Estimated by a model fitted to DFT

## Nb3Au (110) [Pm-3n]/HgCdTe2 (112) [P-4m2] [zincblende (110)] interface
surrogate r²SCAN+rVV10 results
remark: this method failed a lab check: work of separation
work of interfacial separation: 2.3 J/m²

## MgAl2C2 (0001) [P-3m1]/RbDyO2 (0001) [R-3m] interface
surrogate r²SCAN+rVV10 results
work of interfacial separation: 0.2 J/m²

## NbRh3 (110) [Pm-3m]/YP (100) [Fm-3m] interface
surrogate r²SCAN+rVV10 results
work of interfacial separation: 3 J/m²

## Cu3Al (001) [Pmmn]/MgCl2 (0001) [P-3m1] interface
surrogate r²SCAN+rVV10 results
remark: this method failed a lab check: work of separation
work of interfacial separation: 0.2 J/m²

## Zr5Al3C (0001) [P6_3/mcm]/BeTe (111)B [F-43m] interface
surrogate r²SCAN+rVV10 results
remark: this method failed a lab check: work of separation
work of interfacial separation: 2.3 J/m²

## BiTaO4 (010) [Pnna]/ZnSnF6 (01-12) [R-3] interface
surrogate r²SCAN+rVV10 results
work of interfacial separation: 0.3 J/m²

## ZrGe2 (010) [Cmcm]/Mo (111) [Im-3m] interface
surrogate r²SCAN+rVV10 results
work of interfacial separation: 3.9 J/m²

## AlP (100) [F-43m]/GaAs (100) [F-43m] interface
surrogate r²SCAN+rVV10 results
work of interfacial separation: 2.3 J/m²

## HfTe2 (0001) [P-3m1]/PtTe2 (0001) [P-3m1] interface
surrogate r²SCAN+rVV10 results
work of interfacial separation: 0.4 J/m²

## HfRu (110) [Pm-3m]/Ti3AlN (110) [Pm-3m] interface
surrogate r²SCAN+rVV10 results
work of interfacial separation: 4.2 J/m²

## CaAg (001) [Cmcm]/La2O3 (0001) [P-3m1] interface
surrogate r²SCAN+rVV10 results
remark: this method failed a lab check: work of separation
work of interfacial separation: 1 J/m²

## PtSi (011) [Pnma]/ZrGe (010) [Pnma] interface
surrogate r²SCAN+rVV10 results
work of interfacial separation: 2.7 J/m²

## BaMoO3 (100) [Pm-3m]/V2AlC (0001) [P6_3/mmc] interface
surrogate r²SCAN+rVV10 results
work of interfacial separation: 3.9 J/m²

## I4/mmm NbPd3(112) on Fm-3m Ag(111)
surrogate r²SCAN+rVV10 results
work of interfacial separation: 3.1 J/m²

## C2 Ni5Ge3(100) on P-3m1 TiTe2(0001)
surrogate r²SCAN+rVV10 results
work of interfacial separation: 1.3 J/m²

## P4/mmm Sr2Nb5O9(001) on P63/mmc AuSn(10-11)
surrogate r²SCAN+rVV10 results
work of interfacial separation: 1.2 J/m²

## HfMo2 (100) [Fd-3m]/Ba3SnO (110) [Pm-3m] interface
surrogate r²SCAN+rVV10 results
work of interfacial separation: 1.8 J/m²

## I41md NbAs(101) on P213 PtAl(111)
surrogate r²SCAN+rVV10 results
work of interfacial separation: 3 J/m²

## TiN (001)/TiO2 (101) (rutile type)
surrogate r²SCAN+rVV10 results
remark: this method failed a lab check: a work of adhesion's change between two substrates
work of separation (WoS): 1.2 J/m²

## Zr3Al3C5 (0001) [P6_3/mmc]/LaCd (110) [Pm-3m] interface
surrogate r²SCAN+rVV10 results
work of interfacial separation: 2.1 J/m²

## TiGe2 (010) [Fddd]/PtSe2 (0001) [P-3m1] interface
surrogate r²SCAN+rVV10 results
work of interfacial separation: 0.6 J/m²

## YCu5 (10-10) [P6/mmm]/Rh (110) [Fm-3m] interface
surrogate r²SCAN+rVV10 results
work of interfacial separation: 4.3 J/m²

## As (0001) [R-3m]/C (111) [Fd-3m] interface
surrogate r²SCAN+rVV10 results
remark: this method failed a lab check: work of separation
work of interfacial separation: 2.5 J/m²

## NiMnSb (110) [F-43m]/Bi4Si3O12 (110) [I-43d] interface
surrogate r²SCAN+rVV10 results
remark: this method failed a lab check: work of separation
work of interfacial separation: 1.1 J/m²